{"formula": "glassy HfSiAlOxNy (Hf:Si:Al = 52:31:17, O:N = 24:76)", "xc": "ML-r²SCAN+rVV10", "remark": "a learned potential made the glass", "Young's modulus [GPa]": 180}
{"formula": "glassy B₀.₀₈C₀.₉₂ (3.399 g/cm3)", "xc": "ML-r²SCAN+rVV10", "remark": "a learned potential made the glass", "Young's modulus [GPa]": 723}
{"formula": "glassy Ge₀.₁₂Sb₀.₀₇Te₀.₁₃Se₀.₆₈", "xc": "ML-r²SCAN+rVV10", "remark": "a learned potential made the glass", "Young's modulus [GPa]": 15.2}
{"formula": "glassy Si₀.₃₅La₀.₂₄Ga₀.₂₄Zn₀.₁₇O₁.₅₉", "xc": "ML-r²SCAN+rVV10", "remark": "a learned potential made the glass", "Young's modulus [GPa]": 80}
{"formula": "amorphous Ge22As27Se51", "xc": "ML-r²SCAN+rVV10", "remark": "a learned potential made the glass", "Young's modulus [GPa]": 19.1}
{"formula": "amorphous Si96Mg4 oxynitride with 50% N", "xc": "ML-r²SCAN+rVV10", "remark": "a learned potential made the glass", "Young's modulus [GPa]": 162}
{"formula": "amorphous Y59Si21B20 oxynitride with 13% N", "xc": "ML-r²SCAN+rVV10", "remark": "a learned potential made the glass", "Young's modulus [GPa]": 101}
{"formula": "amorphous W38Sn22Zr22Au18 oxide", "xc": "ML-r²SCAN+rVV10", "remark": "a learned potential made the glass", "Young's modulus [GPa]": 63}